Estimated by a model fitted to DFT

Q: What does ML-HSE06 give for I diffusing interstitially in ordered crystalline IGZO (charge state -1)?
A: The migration barrier is 0.91 eV.

Q: What does ML-r²SCAN give for Zn diffusing interstitially in anatase titanium dioxide (charge state 0)?
A: The migration barrier is 0.7 eV.

Task: estimate the surrogate r²SCAN result for Ge migration by the interstitial mechanism in BAs (space group F-43m) (zinc-blende, charge +2).
Answer: migration barrier 1.97 eV

Q: What does ML-r²SCAN give for diffusion of the Mo_C-V_C complex in 4H-silicon carbide (charge state 0)?
A: The migration barrier is 5.11 eV.

Q: What does ML-predicted r²SCAN give for Co diffusing interstitially in tetragonal zirconium dioxide (charge state +1)?
A: The migration barrier is 1.55 eV.

Task: estimate the surrogate r²SCAN result for H diffusing interstitially in rhombohedral lithium tantalate (charge state -1).
Answer: migration barrier 0.76 eV

Q: What does ML-HSE06 give for Hf migration by the interstitial mechanism in ZnSe (space group F-43m) (zinc-blende, charge +4)?
A: The migration barrier is 1.7 eV.

Task: estimate the ML-HSE06 result for diffusion of the As_In-V_In complex in bixbyite indium(III) oxide (charge state -1).
Answer: migration barrier 2.7 eV

Q: What does estimated r²SCAN give for P migration by the vacancy mechanism in Al2O3 (space group C2/m) (θ-phase, on O's site, paired with a vacancy of O, charge +3)?
A: The migration barrier is 2.51 eV.

Task: estimate the estimated r²SCAN result for diffusion of the S_O-V_O complex in tetragonal tin monoxide (charge state +2).
Answer: migration barrier 1.45 eV

Task: estimate the ML-estimated HSE06 result for In diffusing interstitially in rutile germania (charge state +3).
Answer: migration barrier 0.58 eV

Q: What does ML-estimated HSE06 give for Pd migration by the interstitial mechanism in YOF (space group R-3m) (rhombohedral, charge +2)?
A: The migration barrier is 1.83 eV.

Task: estimate the surrogate r²SCAN result for W diffusing interstitially in zinc-blende gallium arsenide (charge state +1).
Answer: migration barrier 1.32 eV

Task: estimate the ML-estimated r²SCAN result for Pd diffusing interstitially in β-gallium(III) oxide (charge state +3).
Answer: migration barrier 0.9 eV

Task: estimate the ML-estimated HSE06 result for Co migration by the interstitial mechanism in Ge (space group Fd-3m) (diamond-cubic, charge 0).
Answer: migration barrier 0.11 eV

Task: estimate the surrogate r²SCAN result for Ti migration by the interstitial mechanism in CdTe (space group F-43m) (zinc-blende, charge +3).
Answer: migration barrier 1.11 eV

Task: estimate the ML-HSE06 result for N diffusing interstitially in α-quartz silica (charge state +3).
Answer: migration barrier 1.38 eV

Task: estimate the estimated r²SCAN result for diffusion of the K_Mg-V_Mg complex in rock-salt magnesium oxide (charge state -3).
Answer: migration barrier 2.38 eV

Task: estimate the ML-predicted r²SCAN result for Br migration by the vacancy mechanism in Sc2O3 (space group Ia-3) (bixbyite, on O's site, paired with a vacancy of O, charge +3).
Answer: migration barrier 1.94 eV

Task: estimate the ML-estimated r²SCAN result for diffusion of the Be_Sn-V_Sn complex in rutile tin dioxide (charge state -6).
Answer: migration barrier 1.92 eV

Task: estimate the estimated HSE06 result for As diffusing interstitially in fluorite-type calcium fluoride (charge state +3).
Answer: migration barrier 1.98 eV

Task: estimate the ML-estimated r²SCAN result for S diffusing interstitially in bixbyite yttria (charge state +2).
Answer: migration barrier 1.56 eV

Q: What does ML-estimated r²SCAN give for Mo migration by the vacancy mechanism in GaN (space group P63mc) (wurtzite, on Ga's site, paired with a vacancy of Ga, charge -3)?
A: The migration barrier is 2.4 eV.

Task: estimate the ML-predicted r²SCAN result for Sr diffusing interstitially in polar orthorhombic hafnia (charge state +2).
Answer: migration barrier 2.02 eV

Q: What does estimated r²SCAN give for Fe diffusing interstitially in diamond-cubic carbon (charge state +2)?
A: The migration barrier is 2.18 eV.

Task: estimate the surrogate r²SCAN result for diffusion of the W_Ga-V_Ga complex in zinc-blende gallium phosphide (charge state -2).
Answer: migration barrier 2.45 eV

Q: What does ML-predicted r²SCAN give for Ar diffusing interstitially in wurtzite zinc oxide (charge state 0)?
A: The migration barrier is 0.68 eV.

Q: What does surrogate r²SCAN give for Nb migration by the interstitial mechanism in YF3 (space group Pnma) (orthorhombic, charge +5)?
A: The migration barrier is 2.49 eV.

Q: What does ML-estimated r²SCAN give for diffusion of the Mo_C-V_C complex in rock-salt tantalum carbide?
A: The migration barrier is 4.47 eV.

Q: What does estimated r²SCAN give for W diffusing interstitially in ordered zinc-blende As2GaIn (charge state +6)?
A: The migration barrier is 1.88 eV.

Q: What does ML-predicted HSE06 give for S migration by the interstitial mechanism in AlAs (space group F-43m) (zinc-blende, charge 0)?
A: The migration barrier is 1.15 eV.

Q: What does estimated HSE06 give for Lu diffusing interstitially in bulk 2H-molybdenum disulphide (charge state +3)?
A: The migration barrier is 1.43 eV.